The reference value for the ML-estimated average volume per atom of HoMoOs2 is 17.13 Å³.

Q: What is the ML-estimated volume per atom V₀ of CoC5N2H5O2?
A: 9.48 Å³ per atom.